Machine-learning estimates, not calculations

HfO2 (Pca21), oxygen substituting for hafnium next to an extra, interstitial sodium atom by ML-HSE06 -> energy released by the reaction O_Hf(-5) + Na_i(-1) → O_Hf–Na_i(-6) 2.2 eV
Ga2O3, W_int in charge state +3, β-phase by surrogate HSE06 -> diffusion barrier 1.57 eV
rutile TiO2, nearest-neighbour configuration of Sr on the Ti sublattice and interstitial Be by ML-predicted HSE06 -> neutral-state association energy 5.36 eV
4H-SiC, Al_C substitution next to Ge on the Si site by surrogate HSE06 -> fixed-charge binding energy (q = -1) -0.02 eV
rock-salt ZrN, I on N moving with a neighbouring V_N by ML-estimated r2SCAN -> long-range migration barrier 3.82 eV
c-Si, Al at a site normally held by Si in the first coordination shell of substitutional Ag on the Si site by surrogate HSE06 (remark: shallow levels aren't counted) -> transition level for +1/0 relative to the VBM 0.11 eV
wurtzite ZnO, nearest-neighbor pair of a Mn_i interstitial and a V_O vacancy by ML-predicted HSE06 (remark: shallow levels aren't counted) -> location of ε(+2/+1) above the valence band edge 1.66 eV
Cu2O (Pn-3m), nearest-neighbor pair of silicon on the copper site and lithium in place of one copper atom by estimated HSE06 -> neutral binding energy 0.13 eV
bulk 2H-WSe2, nearest-neighbor pair of a H interstitial and substitutional F on the Se sublattice by surrogate HSE06 -> binding energy (positive if they attract) (F_Se(0) + H_i(0) → F_Se–H_i(0)) 0.99 eV
w-AlN, Mn_Al-Zn_Al pair by ML-predicted HSE06 (remark: shallow levels aren't counted) -> ε(-1/-2) referenced to the valence band edge 3.01 eV
monoclinic ZrO2, Cl_O-Se_O pair by surrogate HSE06 (remark: shallow levels aren't counted) -> energy of the +3/+1 transition below the conduction band bottom 3.56 eV
wurtzite GaN, F interstitial beside W replacing a Ga atom by ML-estimated HSE06 -> stabilization energy of the pair in W_Ga(+1) + F_i(-1) → W_Ga–F_i(0) 0.91 eV
zinc-blende ZnTe, vacancy on the Te sublattice adjacent to the Sn_Zn substitutional defect by ML-HSE06 (remark: shallow levels aren't counted) -> +2/0 charge-state transition energy above the VBM 1.01 eV
beta-Si3N4 (P63/m), Al_Si-La_Si complex by estimated HSE06 -> binding energy (positive if they attract) (Al_Si(-1) + La_Si(-1) → Al_Si–La_Si(-2)) -0.66 eV
α-Al2O3, Zn_Al substitution paired with an O interstitial by ML-estimated HSE06 (remark: shallow levels aren't counted) -> transition level for +1/0 relative to the VBM 0.84 eV
Hf0.5Zr0.5O2 in hafnia's polar orthorhombic form, with Hf and Zr in alternate (001) planes, complex of a single Ti atom replacing Hf and substitutional W on the Hf site at nearest-neighbour separation by ML-HSE06 -> binding energy of the pair in charge state -4 -0.15 eV
bixbyite In2O3, Be on the In sublattice in the first coordination shell of the In monovacancy by ML-predicted HSE06 (remark: shallow levels aren't counted) -> transition level for +1/0 relative to the VBM 1.1 eV
2H-WS2 (P63/mmc), Li at a W site beside In in place of one W atom by ML-predicted HSE06 (remark: shallow levels aren't counted) -> transition level above valence band (-1/-2) 0.54 eV
ZrSiO4, Ta in interstitial configuration [+3], zircon-type by ML-r2SCAN -> long-range migration barrier 0.63 eV
diamond-cubic Ge, O on Ge's site next to interstitial H by ML-HSE06 (remark: shallow levels aren't counted) -> ε(+1/-1) referenced to the valence band edge 0.53 eV
InGaZnO4 (P2/m), As on O's site next to Ga on Zn's site, an ordered alloy by estimated HSE06 (remark: shallow levels aren't counted) -> +1/0 level, VBM-referenced 1.6 eV
CuAu-I ordered InGaAs2 (P-4m2), fluorine atom occupying an arsenic site paired with iodine replacing an arsenic atom, an ordered alloy by ML-predicted HSE06 -> binding energy (positive if they attract) (F_As(0) + I_As(+2) + 2 e⁻ → F_As–I_As(0)) 0.66 eV
3C-GaP, complex of niobium substituting for gallium and an extra, interstitial nitrogen atom by ML-predicted HSE06 -> pair binding energy (Nb_Ga(+1) + N_i(0) → Nb_Ga–N_i(+1)) 1.22 eV
zinc-blende GaAs (F-43m), interstitial Mn beside substitutional Ge on the Ga sublattice by estimated HSE06 -> equilibrium binding energy at the conduction band's bottom 0.14 eV